ML-r²SCAN gives LaNbSn2 (I41/amd) an elastic constant C12 of 62 GPa.

ML-r²SCAN gives Ba2Ta5Zn2Cu3S4 (P4/mmm) an interband ε2 at 5 eV of 7.1.

ML-r²SCAN+rVV10 gives Ba3AlAs3 (Pnma) an electron effective mass along the c axis of 1.1 m_0.

ML-r²SCAN+rVV10 shifted to the HSE06 gap gives C9H10ClFO2Te (P-1) an Abbe number of 17.

ML-r²SCAN+rVV10 shifted to the HSE06 gap predicts that SrAg2Te2 (C2/c) has a direct optical absorption onset E_onset at 1 μm⁻¹ of 1.9 eV.

ML-r²SCAN shifted to the HSE06 gap gives HgZnI4 (I41cd) a direct optical absorption onset E_onset at 10 μm⁻¹ of 3.4 eV.

ML-r²SCAN gives Ga31BiAs8P24 (R3m) (300 K) a lattice thermal diffusivity αL of 13 mm²/s.

ML-r²SCAN predicts that HfNi2 (P63/mmc) has a ρλ along the worst axis of 20 ×10⁻¹⁶ Ω m².

ML-r²SCAN+rVV10 predicts that SnSiSe3 (P-31m) has a density of states at the Fermi energy of 0.40 per eV per atom.

ML-r²SCAN predicts that Ba13Mg3As6SO30 (C2) has a mass-specific isochoric heat capacity at 298 K of 0.38 J/(g K).

ML-r²SCAN gives RaSr3F8 (Pm-3m) a mass-specific isochoric heat capacity at 298 K of 0.44 J/(g K).

ML-r²SCAN predicts that MgIrPdGa (F-43m) has a calculated density of 11 g/cm3.